Output of a DFT surrogate for possibly hypothetical materials

At the ML-r2SCAN+rVV10 level, the (010) surface of RbNa3Tl (Cmmm) shows a surface energy of 0.22 J/m².

According to ML-hybrid DFT (HSE06), Al on Cu's site in CuAlO2 (P63/mmc) (remark: further charges may be stable) has a transition level above valence band (0/-1) of 3.09 eV.